Task: estimate the ML-RPBE result for Nb4TaBa2O9(101) surface (P4/mmm, No. 123).
Answer: adsorption energy of O by RPBE -2.19 eV

Task: estimate the ML-r²SCAN with HSE06 band edges result for a calcium vacancy (V_Ca) in ZnCaSeS (P3m1, No. 156) (at the chemical potential limit most favorable to the defect) (remark: further charges may be stable).
Answer: formation energy with Fermi level in mid gap 1.05 eV

Task: estimate the ML-r²SCAN+rVV10 result for C16H39AgO6S3 (R3).
Answer: bulk modulus 11.7 GPa

Task: estimate the ML-r²SCAN with HSE06 band edges result for a vanadium-on-zinc substitution in ordered Mg0.25Zn0.75Se (P-43m, No. 215) (remark: further charges may be stable).
Answer: transition level above valence band (+1/0) 1.58 eV

Task: estimate the ML-r2SCAN result for a crystalline Hf3Zr/amorphous ZrO2 stack (remark: a learned potential made the glass).
Answer: unrelaxed work of separation 4.56 J/m²

Q: What does ML-r2SCAN give for Ru2Ba3P4 (P21, No. 4)?
A: The bulk modulus is 60 GPa.

Q: What does an ML model of a dielectric-dependent hybrid+SOC give for β-Al1.25Ga0.75O3/β-Al1.5In0.5O3 on β-Al1.25In0.25Ga0.5O3(010) (remark: this method failed a lab check)?
A: The hole barrier from the first layer into the second is 0.17 eV.

Task: estimate the ML-r2SCAN result for Fr4Mo7S5O15 (P-1).
Answer: bulk modulus 30.3 GPa

Q: What does ML-r²SCAN+rVV10 give for CuAlSe2(110) [I-42d] on a Rb2S(110) [Fm-3m] substrate (remark: this method failed a lab check)?
A: The work of separation is 0.77 J/m².

Q: What does ML-r2SCAN give for BiC2O2 (I4/mmm)?
A: The plasma frequency is 4.31 eV.

Q: What does ML-HSE06+SOC give for an In0.1875Ga0.8125As0.0625Sb0.9375/In0.625Al0.375As0.8125Sb0.1875 heterostructure grown on In0.9375Ga0.0625As(001) (remark: this method failed a lab check)?
A: The electron barrier from the first layer into the second is -0.29 eV.

Q: What does ML-r²SCAN+rVV10 with HSE06 band edges give for BaCu2O2(112) [I41/amd]/Mg3Sb2(10-11) [P-3m1]?
A: The valence offset (film less substrate) is -1.71 eV.

Task: estimate the ML-PBEsol result for NdAl3Bi2PtAu (P-3m1).
Answer: phonon-limited resistivity at 300 K 26.0 μΩ cm

Q: What does ML-HSE06 give for BaCu2TeS2 (Amm2, No. 38)?
A: The predicted band gap is 0.00 eV.

Task: estimate the ML-r²SCAN+rVV10 with HSE06 band edges result for a strontium vacancy (V_Sr) in Bi2Mg2Sr (P-3m1, No. 164) (remark: further charges may be stable).
Answer: transition level above valence band (0/-1) 0.01 eV

Q: What does ML-r²SCAN+rVV10 give for amorphous Ge51Y19Al17Ti13 oxide (remark: a learned potential made the glass)?
A: The density is 4.27 g/cm³.

Q: What does ML-r2SCAN give for α-EuB2O4?
A: The mean lattice thermal conductivity with one isotope of each element at 300 K by the Boltzmann equation in r2SCAN is 4.4 W/(m K).

Q: What does ML-r²SCAN with HSE06 band edges give for a gold-on-beryllium substitution (Au_Be) in ordered BeSn0.5Si0.5As2 (I-4, No. 82) (at the chemical potential limit most favorable to the defect) (remark: further charges may be stable)?
A: The formation energy with Fermi level in mid gap is 0.94 eV.

Q: What does ML-r2SCAN give for a largely disordered Tl/amorphous Al2O3 stack (remark: a learned potential made the glass)?
A: The unrelaxed work of separation is 0.32 J/m².

Task: estimate the ML-r2SCAN result for SnCa3O4 (P21/m, No. 11) (temperature: 300).
Answer: mean lattice thermal conductivity with one isotope of each element at 300 K by the Boltzmann equation in r2SCAN 4.9 W/(m K)

Q: What does ML-r2SCAN give for a crystalline MoTi/amorphous HfSiO4 stack (remark: a learned potential made the glass)?
A: The unrelaxed work of separation is 2.78 J/m².

Q: What does ML-r2SCAN give for amorphous Y43Al36Si21 oxide (remark: a learned potential made the glass)?
A: The formation energy is -3.39 eV/atom.

Task: estimate the ML-r²SCAN+rVV10 result for bilayer Ag2IB(H2O) (remark: this method failed a lab check).
Answer: work of separation 0.314 J/m²

Q: What does ML-HSE06 give for C16H12Cl3NO3 (P-1)?
A: The predicted band gap is 3.56 eV.